Estimated by a model fitted to DFT

C2/m TaAs2(20-1)/Fm-3m KBr(100) / estimated r2SCAN+rVV10 (remark: this method failed a lab check: work of separation) / work of interfacial separation 0.33 J/m²
Pm-3m ScRh3(110) on P4/mbm Ta3B2(110) / estimated r2SCAN+rVV10 / work of interfacial separation 5.22 J/m²
P6/mmm NbAu2(10-10)/P21/c La2SiO5(010) / estimated r2SCAN+rVV10 (remark: this method failed a lab check: work of separation) / work of interfacial separation 1.75 J/m²
Al(111) on Y2Si2O7(110) (thortveitite structure) / estimated r2SCAN+rVV10 (remark: this method failed a lab check: a work of adhesion's change between two substrates) / work of separation (WoS) 1 J/m²
I4/mcm Ta5Si3(110) on I4/mcm Mo5Si3(110) / estimated r2SCAN+rVV10 / work of interfacial separation 5.68 J/m²
F-43m SiC(110) on P2/c GdTaO4(010) / estimated r2SCAN+rVV10 / work of interfacial separation 1.46 J/m²
P42/nmc Nb4O5(100) on Pm-3m TiRu(110) / estimated r2SCAN+rVV10 / work of interfacial separation 3.51 J/m²
RuAl(110) on ZrSi(111) (FeB structure) / estimated r2SCAN+rVV10 (remark: this method has passed no lab check, and failed one on pairs that react) / work of separation (WoS) 3.59 J/m²